ML-r²SCAN+rVV10 predicts that SrOAs₂ (I4/mmm) has an interband ε2 (5 eV) of 5.21.
ML-r²SCAN+rVV10 and r²SCAN predicts that Pb3O2(SO3) (Cmc21) has a hole polaron binding of 180 meV.
ML-r2SCAN predicts that Sr16Sn7TeO32 (P2/m) has an electron Frohlich coupling of 2.62.
ML-r²SCAN+rVV10 shifted to the HSE06 gap gives RbLiY7AgTe4Se8 (P-1) a direct absorption at 589 nm of 0.1 per μm.
ML-r2SCAN predicts that LaCuPd2As2 (P-3m1) has an interband ε2 (1 eV) of 20.5.
ML-r²SCAN+U predicts that C₃H₇MnNO₇ (P2₁2₁2₁) has a distance to the next valence band of its spin of 0.002 eV.
ML-r2SCAN predicts that Sc3MgCu8 (P3m1) has an interband ε2 (1.5 eV) of 19.7.
ML-r2SCAN predicts that Pr₁₀Hg₆Te₂Pd₃ (Cmcm) has a volume of 28.1 Å³/atom.